A fitted model's guesses for known or invented materials (not first-principles results):

We ran ML-r2SCAN+rVV10 on the (013) surface of YMgScS4 in Imma (from the bulk band edges) and found that its conduction band minimum below the vacuum level is 3.7 eV. We ran ML-HSE06 hybrid DFT on Fr3CoO3 (001) in No. 11 (from the bulk band edges) and found that its conduction band minimum below the vacuum level is 0.1 eV. When diphosphorus trisulfide (011) in No. 11 (from the bulk band edges) is calculated with ML-HSE06 hybrid DFT, the conduction band minimum below the vacuum level is 3.6 eV. We ran ML-r2SCAN+rVV10 on RbSbSiS4 (10-2) in No. 11 (from the bulk band edges) and found that its conduction band minimum below the vacuum level is 3.1 eV. When the (201) surface of MgTe7As6Pb2 in Cmmm (from the bulk band edges) is calculated with ML-r2SCAN+rVV10, the conduction band minimum below the vacuum level is 4.2 eV. We ran ML-HSE06 hybrid DFT on the (210) surface of CaTiO3 in Pm-3m (from the bulk band edges) and found that its conduction band minimum below the vacuum level is 3.2 eV. We ran ML-HSE06 hybrid DFT on ErV3O9 (021) in No. 15 (from the bulk band edges) (remark: 4f levels left out) and found that its conduction band minimum below the vacuum level is 5.6 eV. We ran ML-HSE06 hybrid DFT on the (110) surface of Ga7Cu7Ge2Te7S10 in I212121 (from the bulk band edges) and found that its conduction band minimum below the vacuum level is 4.4 eV.